To the reader: each result here is what a machine-learned model estimates the named functional would give, not a calculation or measurement. Some random noise has been added.

ML-predicted r2SCAN | an interface holding Al at 1.71 monolayer coverage between Bi(0001) and rhombohedral oxyfluoride-type YOF(0001) (remark: not checked against measurements) | relaxed separation energy per unit area | 0.28 J/m²
Using ML-predicted HSE06, we find that the binding energy for the nearest-neighbour configuration of Ta occupying one Si site and Ta at a site normally held by Si in silicon (remark: all defects neutral) is 2.5 eV.
Entry for a layer of Na(110) on a substrate of Sn-ended 211 MAX-type Zr2SnC(0001) with 1.2e15 C atoms per square centimetre sandwiched between them (remark: this method has passed no lab check, and failed one on pairs that react): ML-predicted r2SCAN+rVV10 interfacial work of separation (both surfaces relaxed, impurity retained by the one that binds it more strongly) = 0.6 J/m2.
Property: association energy (energy released on pairing, with all species neutral); system: a defect pair in SiGe, ordered as zinc blende (the real alloy is random) with Ba at a site normally held by Si next to an extra Zn atom between lattice sites; ML-predicted HSE06 value: 2.8 eV.
For the CuZn(110)/Zr-ended 211 MAX-type Zr2SnC(0001) interface with P impurities at 7.1e14 cm⁻² (remark: this method has passed no lab check, and failed one on pairs that react), the work of separation after relaxation at the ML-predicted r2SCAN+rVV10 level of theory is 2.4 J/m2.
Using ML-predicted r2SCAN, we find that the interfacial dopant segregation energy for Mg on a host lattice site where Au3Cu meets Si(001) (remark: an idealized interface) is about -2.4 eV.
Within ML-predicted r2SCAN, the bulk-to-interface segregation energy for one Bi atom in place of a host Si atom at the amorphous AlO1.29N0.14/Si(001) interface (remark: an idealized interface; a learned potential made the glass) comes to -0.3 eV.
Based on ML-predicted HSE06, the binding energy (cost of moving the two defects far apart, all species neutral) for one Ni atom in an interstitial position directly beside the Hf interstitial in hafnon, HfSiO4 is estimated at 1.3 eV.
ML-predicted HSE06 | the defect in germanium made by adding a single Mo interstitial to the vacancy-centred SV cluster (remark: all defects neutral) | interstitial-to-cluster binding energy | 2.62 eV
According to ML-predicted r2SCAN, the interfacial work of separation for Ag(111) on InTaO4(010) (wolframite structure) with P at 8.0 atoms per nm² where the two meet (remark: not checked against measurements) equals about 0.2 J/m².
Result for interstitial H at the interface of Ge(001) with an overlayer of RhGe (remark: an idealized interface), ML-predicted r2SCAN level, interfacial dopant segregation energy: about -1.7 eV.
